We used a machine-learned model to estimate what the named method would give for every value below; these are not calculations or measurements. Some random noise has been added.

Method: ML-estimated HSE06; property: binding energy (energy released when two neutral defects form a neutral pair); structure: C (Fd-3m) containing substitutional Nb on the C site and the S_i defect as nearest neighbours; value: 5.90 eV.
Going by ML-estimated HSE06, the neutral complex binding energy for an interstitial F atom directly beside substitutional Ni on the Cd site in zinc-blende CdTe should be 1.3 eV.
The pair binding energy (energy of the isolated neutral defects minus that of the neutral pair) that ML-estimated HSE06 assigns to the S adatom and an adsorbed Cu atom in adjacent positions in the monolayer MoS2 lattice is 2.00 eV.
For the pairwise binding energy of a pair of adjacent defects in HfZrO4 comprising interstitial N and a single P atom replacing O (remark: all defects neutral), ML-estimated HSE06 yields about 3.5 eV.
The ML-estimated HSE06 defect-pair binding energy for one H atom in place of a host S atom adjacent to interstitial H in ZnS (F-43m) (remark: all defects neutral) is 3.1 eV.
The ML-estimated HSE06 number for the pair binding energy (energy of the isolated neutral defects minus that of the neutral pair) of a complex of Zn at an interstitial site and the P_Ga substitutional defect at nearest-neighbour separation in Ga2O3 (C2/m) is 0.09 eV.
Turning to a single O atom replacing Se with one Bi atom in place of a host Se atom as its nearest neighbour in monolayer WSe2, the ML-estimated HSE06 pair stabilization energy (energy saved by combining two neutral defects into a neutral complex) amounts to 0.2 eV.
The pairwise binding energy for SiC (F-43m) with an interstitial Au atom sitting right next to an interstitial Li atom (remark: all defects neutral), according to ML-estimated HSE06, is about 1.8 eV.
In the case of diamond containing a single Ru atom replacing C and Hf on the C sublattice as nearest neighbours, the neutral-pair binding energy (positive when the pair is more stable than its separate neutral parts) from ML-estimated HSE06 is 0.22 eV.
For S at a site normally held by O with the Y-on-Hf substitution as its nearest neighbour in Hf0.5Zr0.5O2 in hafnia's polar orthorhombic form, with Hf and Zr in alternate (001) planes, the neutral-state binding energy at the ML-estimated HSE06 level of theory is 0.9 eV.
The ML-estimated HSE06 result for the pair binding strength (energy by which the neutral pair lies below its separate neutral constituents) of a defect pair in fluorite CeO2 with the Bi-on-O substitution next to Pt at an interstitial site is 3.1 eV.
Within the ML-estimated HSE06 approximation, the defect binding energy (pair and separate parts all uncharged, positive means bound) for rutile SnO2 containing interstitial Pt and the Sb-on-O substitution as nearest neighbours takes the value about 2.38 eV.
We report the ML-estimated HSE06 binding energy (cost of moving the two defects far apart, all species neutral) for the nearest-neighbour configuration of the F_O substitutional defect and an empty Al lattice site in LaAlO3 (R-3c) as about 5.24 eV.
ML-estimated HSE06 predicts the pair binding energy (energy of the isolated neutral defects minus that of the neutral pair) for orthorhombic Si2N2O with an interstitial F atom sitting right next to an interstitial Na atom to be 4.5 eV.
The ML-estimated HSE06 data give the neutral binding energy (referenced to the two isolated neutral defects, positive if pairing is favoured) for monolayer WS2 containing the N_S substitutional defect and Mn at a site normally held by W as nearest neighbours as 1.3 eV.
Checked the ML-estimated HSE06 pair binding strength (energy by which the neutral pair lies below its separate neutral constituents) for interstitial Na adjacent to one Ru atom in an interstitial position in anatase TiO2 and got about 0.8 eV.
The pair binding energy (neutral charge states, negative if unbound) for the nearest-neighbour configuration of an interstitial Na atom and H at a site normally held by S in WS2 (P63/mmc), according to ML-estimated HSE06, is 1.6 eV.
The neutral-state binding energy for Br at a site normally held by F next to As substituting for Ca in CaF2, according to ML-estimated HSE06, is 0.3 eV.
